Estimated by a model fitted to DFT

PrMg(100) on a BaO$_{2}$(001) substrate was studied in ML-predicted r2SCAN+rVV10 (remark: this method failed a lab check: work of separation), where its work of separation (WoS) equals 6.42 J m⁻².
Dy(10$\bar{1}$1) on a GdVO$_{4}$(100) substrate was studied in ML-predicted r2SCAN+rVV10 (remark: this method failed a lab check: work of separation), where its work of separation (WoS) equals 2.28 J m⁻².
Within ML-predicted r2SCAN+rVV10, HfGe$_{2}$(010) on a RuP$_{2}$(101) substrate (remark: this method failed a lab check: work of separation) is found to have a work of separation (WoS) of 3.13 J m⁻².
Within ML-predicted r2SCAN+rVV10, Cs(110) on a NbAu$_{2}$(11$\bar{2}$0) substrate is found to have a work of separation (WoS) of 1.21 J m⁻².
Within ML-predicted r2SCAN+rVV10, Na(110) on a ZnO(11$\bar{2}$0) substrate (remark: this method failed a lab check: work of separation) is found to have a work of separation (WoS) of 0.96 J m⁻².
Ta(100) on a CaCN$_{2}$(11$\bar{2}$0) substrate was studied in ML-predicted r2SCAN+rVV10 (remark: this method failed a lab check: work of separation), where its work of separation (WoS) equals 1.51 J m⁻².
AlGa$_{3}$N$_{4}$(010) [wurtzite (11-20)] on a ZnSnF$_{6}$(01$\bar{1}$2) substrate was studied in ML-predicted r2SCAN+rVV10, where its work of separation (WoS) equals 1.12 J m⁻².
Within ML-predicted r2SCAN+rVV10, TaO$_{2}$(100) on a NbB(111) substrate is found to have a work of separation (WoS) of 2.59 J m⁻².
YGe(001) on a TlInTe$_{2}$(110) substrate was studied in ML-predicted r2SCAN+rVV10 (remark: this method failed a lab check: work of separation), where its work of separation (WoS) equals 1.32 J m⁻².
Fm-3m SrSe(100) on P4/nmm LaCuOS(001) was studied in ML-predicted r2SCAN+rVV10, where its work of separation (WoS) equals 0.91 J m⁻².
Within ML-predicted r2SCAN+rVV10, Cmc21 BaMgF4(010) on I4/mmm La2O2Te(103) is found to have a work of separation (WoS) of 0.63 J m⁻².
HfH$_{2}$(101) on a Ca$_{2}$SnO$_{4}$(010) substrate was studied in ML-predicted r2SCAN+rVV10 (remark: this method failed a lab check: work of separation), where its work of separation (WoS) equals 2.81 J m⁻².